Calculated results with some random noise added

compound	symmetry	system	method	remark	result
diamond cubic Si	#227	(Hᵢ–C_Si) defect complex	approximate HSE	-	binding energy of the complex for C_Si⁰ + Hᵢ⁰ ⇌ (C_Si–Hᵢ)⁰ (energy cost of separating the pair) 1.57 eV
monoclinic HfO2	P21/c	F on O's site next to La on Hf's site	approximate HSE	the host may rearrange around F_O–La_Hf(+2); the host may rearrange around La_Hf(+1)	binding energy of the complex for F_O¹⁺ + La_Hf¹⁺ ⇌ (F_O–La_Hf)²⁺ (energy cost of separating the pair) 0.31 eV
α-Al₂O₃	#167	(V_O–C_O) defect complex	approximate HSE	the host may rearrange around C_O–v_O(+8); C_O–v_O(+8) may not be converged; C_O(+6) may not be converged	binding energy of the complex for C_O⁶⁺ + V_O²⁺ ⇌ (C_O–V_O)⁸⁺ (energy cost of separating the pair) -3.21 eV
rutile GeO₂	#136	(N_O–N_O) defect complex	approximate HSE	the host may rearrange around N_O–N_O(+4); N_O(+5) can rearrange into a lower defect; N_O(+5) may not be converged; the host may rearrange around N_O(+5)	binding energy of the complex for Fermi level at the valence band maximum (energy cost of separating the pair) 0.77 eV
hexagonal BN	-	(B_N–Al_B) defect complex	approximate HSE	-	binding energy of the complex for Al_B⁰ + B_N⁰ ⇌ (Al_B–B_N)⁰ (energy cost of separating the pair) 0.86 eV
wurtzite ZnO	#186	(Hᵢ–Hᵢ) defect complex	approximate HSE	-	binding energy of the complex for Hᵢ¹⁺ + Hᵢ¹⁺ + 2 e⁻ ⇌ (Hᵢ–Hᵢ)⁰ (energy cost of separating the pair) -0.14 eV
wurtzite GaN	P63mc	Be on Ga's site next to interstitial Li	approximate HSE	-	binding energy of the complex for Fermi level in the middle of the gap (energy cost of separating the pair) 0.63 eV
monoclinic Ga₂O₃	-	(N_O–In_Ga) defect complex	approximate HSE	-	binding energy of the complex for In_Ga⁰ + N_O⁰ ⇌ (In_Ga–N_O)⁰ (energy cost of separating the pair) -0.46 eV
zinc-blende InP	F-43m	Cd on In's site next to Cd on In's site	approximate HSE	-	binding energy of the complex for Cd_In¹⁻ + Cd_In¹⁻ ⇌ (Cd_In–Cd_In)²⁻ (energy cost of separating the pair) -0.53 eV
InGaZnO₄	#10	(V_Zn–Si_Ga) defect complex, long-range-ordered alloy	approximate HSE	the host may rearrange around Si_Ga–v_Zn(+2); a lower state of Si_Ga–v_Zn(+2) may be missing; the host may rearrange around v_Zn(+1); a lower state of v_Zn(+1) may be missing	binding energy of the complex for Si_Ga¹⁺ + V_Zn¹⁺ ⇌ (Si_Ga–V_Zn)²⁺ (energy cost of separating the pair) 0.38 eV
monoclinic ZrO₂	-	(V_O–C_O) defect complex	approximate HSE	-	binding energy of the complex for C_O²⁻ + V_O²⁺ ⇌ (C_O–V_O)⁰ (energy cost of separating the pair) 2.27 eV
4H-SiC	-	(Fᵢ–P_C) defect complex	approximate HSE	-	binding energy of the complex for neutral pair from neutral constituents (energy cost of separating the pair) 3.94 eV